# Predictions of a model fitted to DFT for possibly hypothetical materials

| Formula | Symmetry | System | Method | Remark | Result |
|---|---|---|---|---|---|
| CuMgZnTe3 | C2/m | - | ML-r2SCAN+rVV10 | - | ΔHf -0.44 eV atom⁻¹ |
| KLi2YI6 | R3 | - | ML-r2SCAN+rVV10 | - | modulus of rigidity 6.8 GPa |
| amorphous Hf0.55B0.38La0.07O1.775 | - | - | ML-r2SCAN with HSE06's shift | a learned potential made the glass; this method failed a lab check | estimated Tauc-plot optical bandgap 5.84 eV |
| Ta4Pd5Sn5 | I-4 | - | ML-HSE06 | - | ε_inf 19.2 |
| amorphous Ni71Hf29 oxide | - | - | ML-r²SCAN | a learned potential made the glass | static dielectric constant 15.3 |
| Dy2InBiO6 | P1 | at 300 K | ML-r²SCAN | - | isotopically pure lattice thermal conductivity 3.7 W m⁻¹ K⁻¹ |
| NaV(HPO3)2 | Cmc2_1 | - | ML-r2SCAN+U | - | me* 6.2 m_0 |
| amorphous W0.75O0.25 | - | - | ML-r²SCAN | a learned potential made the glass; the modulus is about 15% above a fully relaxed glass's | Young's modulus E 200 GPa |
| Na2GeSO6 | P-31c | (0001) surface, from the bulk band edges | ML-r²SCAN | - | IP 4.73 eV |
| AlV3Fe6CuO17 | P2_1 | at 300 K | ML-r²SCAN | - | isotopically pure lattice thermal conductivity 4.5 W m⁻¹ K⁻¹ |
| Fm-3m Cu(110) on I-43d Sc4C3(110) | - | - | ML-r2SCAN+rVV10 with HSE06 band edges | this method failed a lab check | φBn 0.84 eV |
| amorphous Hf0.65Si0.22Mg0.1La0.03O1.885 | - | - | ML-r2SCAN+rVV10 | a learned potential made the glass | Young's modulus E 124 GPa |
| amorphous Ge24Sb19Se9Si4Te44 | - | - | ML-r2SCAN+D3 | a learned potential made the glass | energy of formation (E_form) 0.01 eV atom⁻¹ |
| Ir2Ga | Pnma | - | ML-r²SCAN | - | ΔHf -0.23 eV atom⁻¹ |
| Mg2CoGa | Imm2 | - | ML-r²SCAN | - | bulk modulus B0 67 GPa |
| Eu6OsO12(11-20) slab | R-3 | - | ML-r²SCAN | - | specific surface energy 1.06 J/m² |
| Tl(0001) on top of B-terminated ReB2(0001) | - | - | ML-r2SCAN+rVV10 | this method failed a lab check | work of separation 1.01 J/m² |
| BaLaMgSbO6 | Pc | - | ML-HSE06 | - | ε_inf 3.82 |
| K4TiBrO3F7 | Pca2_1 | - | ML-r²SCAN | - | ε_inf 2.16 |
| amorphous Si76Zr15Ge9 oxide | - | - | ML-r2SCAN+rVV10 | a learned potential made the glass | Young's modulus E 64 GPa |
| AlAs(110) contacted by WN | - | - | ML-r2SCAN with HSE06 band edges | this method failed a lab check | φBn 0.74 eV |
| amorphous Sb9Te91 | - | - | an ML model of a learned potential | - | dens. 6.01 g/cm3 |
| GaAsO4 | C2/m | vacancy-mediated O self-diffusion, ion charge: -2, path: the easiest | ML-r2SCAN on a learned potential's paths | - | activation energy for migration 1.02 eV |
| Y2FeRh3Si4 | P-4m2 | - | ML-r²SCAN | - | Drude plasma frequency 2.83 eV |
| amorphous Al67Y19Sr14 oxide | - | - | ML-r2SCAN+rVV10 | a learned potential made the glass | dens. 3.72 g/cm3 |
| NaMnCaF6 | P321 | - | ML-r2SCAN+U, with HSE06's ε∞ | - | static dielectric constant κ 6.07 |
| 1L-GeS/Co(0001) interface | - | - | ML-r2SCAN+rVV10 with HSE06 band edges | this method failed a lab check | φBn 1.02 eV |
| 2L-Al2Si4O11 | - | - | ML-r2SCAN+rVV10 | this method failed a lab check | work of separation 0.239 J/m² |
| Si(111) contacted by Hf2Cu | - | - | ML-r2SCAN with HSE06 band edges | this method failed a lab check | φBn 0.31 eV |
| PrDy3Bi2Ir2 | Pmma | - | ML-r2SCAN+rVV10 | - | bulk modulus B0 78 GPa |
| Nb(110) on top of ZnAl2O4(001) | - | - | ML-r2SCAN+rVV10 with HSE06 band edges | - | φBn 1.87 eV |
| Pm-3m ZrRh3(100) on C2221 BaNb2O6(010) | - | - | ML-r2SCAN+rVV10 | this method failed a lab check | work of separation 1.72 J/m² |